Surrogate-model predictions for known or invented materials (not calculations)

| Compound | Theory | Remark | Hole barrier from the first layer into the second [eV] |
|---|---|---|---|
| MgSe/CdSe, coherently strained to (001)-oriented In0.25Al0.75As | ML-HSE06 + spin-orbit coupling | this method failed a lab check | -0.94 |
| In0.75Al0.25P/In0.25Al0.75As, coherently strained to (001)-oriented GaAs | ML-HSE06 + spin-orbit coupling | this method failed a lab check | -0.22 |
| Si0.09375Ge0.90625/Si0.46875Ge0.53125, coherently strained to (001)-oriented Si0.25Ge0.75 | ML-HSE06 + spin-orbit coupling | this method failed a lab check | 0.30 |
| Al0.25Ga0.75P/Al0.75Ga0.25As, coherently strained to (001)-oriented InAs | ML-HSE06 + spin-orbit coupling | this method failed a lab check | 0.11 |
| In0.0625Al0.6875Ga0.25As0.75Sb0.25/In0.125Al0.875As0.625Sb0.375, coherently strained to (001)-oriented In0.375Al0.625As | ML-HSE06 + spin-orbit coupling | this method failed a lab check | -0.10 |
| GaAs0.3125Sb0.6875/In0.1875Ga0.8125Sb on In0.4375Ga0.5625As(001) | ML-HSE06 + spin-orbit coupling | this method failed a lab check | -0.35 |
| In0.6875Al0.0625Ga0.25P0.625Sb0.375/In0.9375Ga0.0625As on InP(110) | ML-HSE06 + spin-orbit coupling | this method failed a lab check | 0.09 |
| ZnTe/Zn0.4375Cd0.3125Mg0.25S0.1875Se0.8125 on Zn0.625Cd0.375Se(001) | ML-HSE06 + spin-orbit coupling | this method failed a lab check | 1.35 |
| In0.4375Ga0.5625As/In0.1875Ga0.8125As0.625P0.375, coherently strained to (001)-oriented InP | ML-HSE06 + spin-orbit coupling | this method failed a lab check | -0.02 |
| In0.5625Ga0.4375As/Al0.1875Ga0.8125As on InP(001) | ML-HSE06 + spin-orbit coupling | this method failed a lab check | -0.05 |
| Zn0.4375Cd0.5625Se/Zn0.4375Cd0.1875Mg0.375Se0.5625Te0.4375, coherently strained to (001)-oriented GaSb | ML-HSE06 + spin-orbit coupling | this method failed a lab check | -0.14 |
| In0.75Al0.25As0.875Sb0.125/In0.875Ga0.125P, coherently strained to (001)-oriented InP | ML-HSE06 + spin-orbit coupling | this method failed a lab check | 0.55 |
| In0.1875Al0.0625Ga0.75Sb/Hg0.5Cd0.5Te, coherently strained to (001)-oriented GaSb | ML-HSE06 + spin-orbit coupling | this method failed a lab check | 0.21 |
| Hg0.4375Cd0.5625S0.375Se0.625/In0.3125Ga0.6875Sb, coherently strained to (110)-oriented In0.3125Ga0.6875Sb | ML-HSE06 + spin-orbit coupling | this method failed a lab check | -1.12 |
| In0.4375Al0.5625As/In0.1875Al0.8125As0.8125Sb0.1875, coherently strained to (001)-oriented In0.625Al0.375As | ML-HSE06 + spin-orbit coupling | this method failed a lab check | -0.11 |
| MgSe0.8125Te0.1875/InAs0.8125Sb0.1875, coherently strained to (001)-oriented InAs | ML-HSE06 + spin-orbit coupling | this method failed a lab check | -1.49 |
| Hg0.5625Zn0.4375Te/Cd0.125Mg0.875Te, coherently strained to (001)-oriented GaSb | ML-HSE06 + spin-orbit coupling | this method failed a lab check | 0.88 |
| AlAs0.6875Sb0.3125/In0.5Ga0.5As on AlSb(001) | ML-HSE06 + spin-orbit coupling | this method failed a lab check | -0.17 |
| InP/GaAs0.3125P0.6875, coherently strained to (001)-oriented GaSb | ML-HSE06 + spin-orbit coupling | this method failed a lab check | -0.46 |
| Al0.4375Ga0.5625As/Zn0.875Cd0.125Se, coherently strained to (001)-oriented AlAs0.5P0.5 | ML-HSE06 + spin-orbit coupling | this method failed a lab check | 0.68 |
| Al0.75Ga0.25P0.25Sb0.75/InAs, coherently strained to (001)-oriented InAs | ML-HSE06 + spin-orbit coupling | this method failed a lab check | 0.22 |
| Al0.25Ga0.75As0.1875P0.8125/Al0.8125Ga0.1875As0.4375Sb0.5625 on In0.375Al0.625As(110) | ML-HSE06 + spin-orbit coupling | this method failed a lab check | -0.44 |
| In0.3125Ga0.6875Sb/AlSb, coherently strained to (110)-oriented AlAs0.1875Sb0.8125 | ML-HSE06 + spin-orbit coupling | this method failed a lab check | 0.56 |
| InP/Hg0.1875Cd0.8125S, coherently strained to (110)-oriented CdTe | ML-HSE06 + spin-orbit coupling | this method failed a lab check | 0.60 |
| In0.25Al0.75N/Al0.0625Ga0.9375N on GaN(0001) | ML-HSE06 + spin-orbit coupling | this method failed a lab check | -0.11 |
| Al0.625Ga0.375As/GaAs0.3125P0.4375Sb0.25, coherently strained to (110)-oriented Ge | ML-HSE06 + spin-orbit coupling | this method failed a lab check | -0.52 |
| Al0.375Ga0.625As/Ge0.9375Sn0.0625, coherently strained to (001)-oriented Ge | ML-HSE06 + spin-orbit coupling | this method failed a lab check | -0.92 |
| Si0.09375Ge0.90625/Al0.0625Ga0.9375As0.75Sb0.25 on GaSb(001) | ML-HSE06 + spin-orbit coupling | this method failed a lab check | 0.34 |
| Si0.90625Ge0.09375/Si0.65625Ge0.34375 on Si0.5Ge0.5(110) | ML-HSE06 + spin-orbit coupling | this method failed a lab check | -0.13 |
| In0.5625Ga0.4375As/Cd0.3125Mg0.6875Se on InP(110) | ML-HSE06 + spin-orbit coupling | this method failed a lab check | 1.45 |
| In0.75Ga0.25As/GaP0.0625Sb0.9375 on Al0.375Ga0.625Sb(001) | ML-HSE06 + spin-orbit coupling | this method failed a lab check | -0.43 |
| In0.5Ga0.5As0.5625Sb0.4375/Zn0.5625Cd0.4375Te, coherently strained to (001)-oriented Zn0.375Cd0.625Se | ML-HSE06 + spin-orbit coupling | this method failed a lab check | 0.32 |